MnCdIn2Ga2S8 (P-1) was studied in ML-r²SCAN+rVV10 and PBEsol+U, where its high-frequency dielectric constant ε∞ equals 6.35. Ti₂TaMo₂(105) (I4/mmm, No. 139) was studied in ML-RPBE, where its RPBE ΔE_ads(*H) equals -0.91 eV. amorphous C69Zr31 at 3.097 g/cm³ was studied in ML-r²SCAN+rVV10 (remark: a learned potential made the glass), where its formation energy E_f equals 0.17 eV per atom. CuAgF₆ (P42₁2, No. 90) was studied in ML-r²SCAN and HSE06, where its static εr equals 7.7. an AlAs/Al₀.₁₂₅Ga₀.₈₇₅As₀.₅₆₂₅Sb₀.₄₃₇₅ heterostructure, coherently strained to (001)-oriented GaAs was studied in ML-HSE06 + SOC (remark: this method failed a lab check), where its CBO (Al₀.₁₂₅Ga₀.₈₇₅As₀.₅₆₂₅Sb₀.₄₃₇₅ − AlAs) equals 0.18 eV. Within ML-r2SCAN, non-crystalline Se-Ge-Te (26 at.% Ge and 25 at.% Te, balance Se) (remark: a learned potential made the glass) is found to have a dielectric constant κ (static) of 11.8. Ba₂InAu₂ (Imm2, No. 44) was studied in ML-r²SCAN+rVV10, where its enthalpy of formation equals -0.71 eV per atom. amorphous ZrO₂ covered by AlSn was studied in ML-r2SCAN (remark: a learned potential made the glass; this method failed a lab check), where its metal gate effective work function equals 3.73 eV. BaLaAg₄ (C2/c, No. 15) was studied in ML-r2SCAN, where its plasma frequency ωp equals 2.92 eV. a Ga₀.₈₇₅Al₀.₁₂₅Sb/AlSb heterostructure, coherently strained to (001)-oriented InAs was studied in ML-HSE06 + SOC (remark: this method failed a lab check), where its CBO (AlSb − Al₀.₁₂₅Ga₀.₈₇₅Sb) equals 0.30 eV. Within ML-r²SCAN+U, BaTb₂Mg₃MnO₈ (Pmmn, No. 59) is found to have an effective mass of a hole (m*h) of 10.2 m_e. amorphous Al₂O₃ covered by crystalline TaC was studied in ML-r2SCAN (remark: a learned potential made the glass; this method failed a lab check), where its metal gate effective work function equals 3.80 eV. amorphous Zn44In34Si22 oxide was studied in ML-r2SCAN (remark: a learned potential made the glass), where its dielectric constant κ (static) equals 11.9. non-crystalline aluminum yttrium silicon boron oxide (Y/(Al+Y+Si+B) = 0.34, Si/(Al+Y+Si+B) = 0.21, B/(Al+Y+Si+B) = 0.1) was studied in ML-r²SCAN+rVV10 (remark: a learned potential made the glass), where its formation energy E_f equals -3.34 eV per atom. Within ML-PBEsol, TiFe₄Be₈ (I4/mmm, No. 139) is found to have an electrical resistivity at 300 K of 21.9 μΩ cm. Within ML-r2SCAN, KRb2Tl3Br3F9 (C2/c) is found to have an enthalpy of formation of -2.08 eV per atom. Within ML-HSE06 + SOC, an AlSb₀.₆₂₅As₀.₃₇₅/AlSb₀.₆₈₇₅As₀.₃₁₂₅ heterostructure, coherently strained to (110)-oriented GaSb (remark: this method failed a lab check) is found to have a CBO (AlAs₀.₃₁₂₅Sb₀.₆₈₇₅ − AlAs₀.₃₇₅Sb₀.₆₂₅) of 0.05 eV. Within ML-r²SCAN with HSE06 band edges, interstitial Zr in SrO (Fm-3m) (in the growth that favours it most) (remark: further charges may be stable) is found to have a formation energy with the Fermi level at midgap of 1.89 eV. Within ML-r²SCAN+rVV10, Lu(0001) on GaAs(110) (remark: this method failed a lab check) is found to have a work of separation (WoS) of 2.49 J/m². The (001) surface of Ni12Al3Ge (P4/mmm) was studied in ML-r2SCAN, where its surface formation energy equals 2.26 J/m². Within ML-r²SCAN+rVV10 with HSE06 band edges, I41/amd Sn(110) on F-43m YMnBi(110) (remark: this method failed a lab check) is found to have an electron Schottky barrier of 0.37 eV. The (100) surface of Cu4P3S4 (P-1) was studied in ML-r2SCAN, where its surface formation energy equals 0.27 J/m². Within ML-r²SCAN with hybrid band edges, GaAs covered by amorphous TaN₀.₄₅O₁.₈₂ (remark: a learned potential made the glass; this method failed a lab check) is found to have an electron tunneling barrier of 0.81 eV. La₃Hf₄N₃ (P2/m, No. 10) was studied in ML-r2SCAN, where its plasma frequency ωp equals 2.65 eV.